Output of a DFT surrogate for known or invented materials (not calculations):

ZrRh3(111) [Pm-3m] on top of La2O3(0001) [P-3m1] was studied in ML-r2SCAN+rVV10 with HSE06 band edges (remark: this method failed a lab check), where its barrier height Φ_Bn equals 1.96 eV. Within ML-r2SCAN+rVV10 with HSE06 band edges, Pbam Ru5Si3(010) on P21/c Ba3As14(010) (remark: this method failed a lab check) is found to have a barrier height Φ_Bn of 0.96 eV. Pm-3n Nb3Te(110) on Cc Cu2SnS3(010) was studied in ML-r2SCAN+rVV10 with HSE06 band edges (remark: this method failed a lab check), where its barrier height Φ_Bn equals -0.04 eV. ThTe(110) [Pm-3m] on top of WS2(0001) [P6_3/mmc] was studied in ML-r2SCAN+rVV10 with HSE06 band edges (remark: this method failed a lab check), where its barrier height Φ_Bn equals 0.38 eV. Au(100) [Fm-3m] on top of ZnF2(100) [P4_2/mnm] was studied in ML-r2SCAN+rVV10 with HSE06 band edges (remark: this method failed a lab check), where its barrier height Φ_Bn equals 1.23 eV. Fm-3m Ag(110) on P63/mmc Na3P(10-10), fit 3 was studied in ML-r2SCAN+rVV10 with HSE06 band edges (remark: this method failed a lab check), where its barrier height Φ_Bn equals 0.13 eV. Within ML-r2SCAN+rVV10 with HSE06 band edges, Ag(111) [Fm-3m] on top of SiO2(10-10) [P3_221] (remark: this method failed a lab check) is found to have a barrier height Φ_Bn of 3.96 eV. PdCoO2(01-12) [R-3m] on top of LiH(100) [Fm-3m] was studied in ML-r2SCAN+rVV10 with HSE06 band edges (remark: this method failed a lab check), where its barrier height Φ_Bn equals 2.15 eV. Zr(0001) [P6_3/mmc] on top of Bi2O2Se(112) [I4/mmm] was studied in ML-r2SCAN+rVV10 with HSE06 band edges (remark: this method failed a lab check), where its barrier height Φ_Bn equals -0.61 eV. TiTc(100) [Pm-3m] on top of PrOCl(001) [P4/nmm] was studied in ML-r2SCAN+rVV10 with HSE06 band edges (remark: this method failed a lab check; 4f levels left out), where its barrier height Φ_Bn equals 1.60 eV. SrMg(100) [Pm-3m] on top of CaCl2(100) [Pnnm] was studied in ML-r2SCAN+rVV10 with HSE06 band edges (remark: this method failed a lab check), where its barrier height Φ_Bn equals 1.45 eV. P-3m1 PdSe2(0001) on Pmn21 Cu2HgSiS4(010) was studied in ML-r2SCAN+rVV10 with HSE06 band edges (remark: this method failed a lab check), where its barrier height Φ_Bn equals 0.82 eV. Pa(110) [I4/mmm] on top of MoSe2(0001) [P6_3/mmc] was studied in ML-r2SCAN+rVV10 with HSE06 band edges (remark: this method failed a lab check), where its barrier height Φ_Bn equals 0.50 eV. Within ML-r2SCAN+rVV10 with HSE06 band edges, TiGe2(111) [Fddd] on top of MoS2(0001) [P6_3/mmc] (remark: this method failed a lab check) is found to have a barrier height Φ_Bn of 0.48 eV. ScPt3(100) [Pm-3m] on top of SiB3(110) [Imma], fit 2 was studied in ML-r2SCAN+rVV10 with HSE06 band edges (remark: this method failed a lab check), where its barrier height Φ_Bn equals 1.02 eV. Ir(111) [Fm-3m] on top of CaSnO3(01-12) [R-3] was studied in ML-r2SCAN+rVV10 with HSE06 band edges (remark: this method failed a lab check), where its barrier height Φ_Bn equals 1.67 eV. TiSi(001) [Pnma] on top of As2O5(100) [P2_12_12_1] was studied in ML-r2SCAN+rVV10 with HSE06 band edges (remark: this method failed a lab check), where its barrier height Φ_Bn equals -0.10 eV. TaB2(10-11) [P6/mmm] on top of CaCd2As2(0001) [P-3m1] was studied in ML-r2SCAN+rVV10 with HSE06 band edges (remark: this method failed a lab check), where its barrier height Φ_Bn equals 0.55 eV. Within ML-r2SCAN+rVV10 with HSE06 band edges, Dy(10-11) [P6_3/mmc] on top of SrZn2P2(0001) [P-3m1] (remark: this method failed a lab check; 4f levels left out) is found to have a barrier height Φ_Bn of 0.55 eV. Within ML-r2SCAN+rVV10 with HSE06 band edges, WSi2(101) [I4/mmm] on top of Al2O3(100) [C2/m] (remark: this method failed a lab check) is found to have a barrier height Φ_Bn of 3.21 eV. Within ML-r2SCAN+rVV10 with HSE06 band edges, P63/mmc Zn(0001) on Cmce LaOS(111) (remark: this method failed a lab check) is found to have a barrier height Φ_Bn of 1.53 eV. Pm-3m FeCo(110) on R-3m NaInS2(10-14) was studied in ML-r2SCAN+rVV10 with HSE06 band edges (remark: this method failed a lab check), where its barrier height Φ_Bn equals 0.21 eV. Within ML-r2SCAN+rVV10 with HSE06 band edges, PrH2(111) [Fm-3m] on top of BN(111)B [F-43m], fit 2 (remark: this method failed a lab check; 4f levels left out) is found to have a barrier height Φ_Bn of 3.25 eV. Within ML-r2SCAN+rVV10 with HSE06 band edges, V3B2(100) [P4/mbm] on top of La2SiO5(010) [P2_1/c], fit 3 (remark: this method failed a lab check) is found to have a barrier height Φ_Bn of 1.71 eV. Within ML-r2SCAN+rVV10 with HSE06 band edges, NiMnSb(111) [F-43m] on top of CaMg2As2(0001) [P-3m1] (remark: this method failed a lab check) is found to have a barrier height Φ_Bn of 0.87 eV. Within ML-r2SCAN+rVV10 with HSE06 band edges, YPt2(100) [Fd-3m] on top of PbS(100) [Fm-3m] (remark: this method failed a lab check) is found to have a barrier height Φ_Bn of 0.00 eV. P63/mmc Re(10-10) on Pnma P2O5(100) was studied in ML-r2SCAN+rVV10 with HSE06 band edges (remark: this method failed a lab check), where its barrier height Φ_Bn equals 0.86 eV. I4/mmm TiGa3(101) on F-43m GaAs(110) was studied in ML-r2SCAN+rVV10 with HSE06 band edges (remark: this method failed a lab check), where its barrier height Φ_Bn equals 0.70 eV. Au(100) [Fm-3m] on top of CuNbO3(110) [C2/m] was studied in ML-r2SCAN+rVV10 with HSE06 band edges (remark: this method failed a lab check), where its barrier height Φ_Bn equals 0.56 eV. BaAg2(112) [Imma] on top of HfGeO4(001) [I4_1/a] was studied in ML-r2SCAN+rVV10 with HSE06 band edges (remark: this method failed a lab check), where its barrier height Φ_Bn equals 1.31 eV. Within ML-r2SCAN+rVV10 with HSE06 band edges, AuZn(100) [Pm-3m] on top of SrY2O4(001) [Pnma] (remark: this method failed a lab check) is found to have a barrier height Φ_Bn of 1.57 eV. VH2(111) [Fm-3m] on top of NdSF(001) [P4/nmm] was studied in ML-r2SCAN+rVV10 with HSE06 band edges (remark: this method failed a lab check; 4f levels left out), where its barrier height Φ_Bn equals -0.17 eV.